Estimated by a model fitted to DFT

We ran surrogate HSE06 on the first-neighbour pair formed by an extra F atom between lattice sites and an interstitial C atom in α-quartz SiO2 and found that its fixed-charge binding energy for C_i(+1) + F_i(-1) → C_i–F_i(0) is 2.32 eV.
When a single Sb atom replacing Ge directly beside Zr at a site normally held by Ge in diamond-cubic Ge is calculated with ML-predicted HSE06, the E_B (neutral) is 0.15 eV.
We ran ML-estimated HSE06 on a single Mn interstitial directly beside Ga substituting for Sn in tetragonal SnO and found that its complex binding energy, Ga_Sn(0) + Mn_i(+2) → Ga_Sn–Mn_i(+2) is 1.15 eV.
We ran estimated HSE06 on the first-neighbour pair formed by the Hf-on-Zn substitution and Ge at a site normally held by Zn in zincite (ZnO) and found that its binding energy of the neutral pair is 0.42 eV.
When interstitial C as a nearest neighbour of Sn occupying one In site in bixbyite In2O3 is calculated with surrogate HSE06, the energy released by the reaction Sn_In(+1) + C_i(0) → Sn_In–C_i(+1) is 0.21 eV.
When the nearest-neighbour pair of the B-on-C substitution and the F-on-C substitution in 4H-SiC is calculated with surrogate HSE06, the binding energy (positive if they attract) (between neutral defects) is 3.26 eV.
We ran estimated HSE06 on a vacancy of Al next to interstitial Ni in zinc-blende AlAs and found that its Fermi-level-dependent binding energy at the conduction band's bottom is 0.79 eV.
When F substituting for As paired with a missing B atom in cubic BAs (F-43m) is calculated with ML-predicted HSE06, the binding energy (positive if they attract) (F_As(0) + v_B(-2) → F_As–v_B(-2)) is 2.85 eV.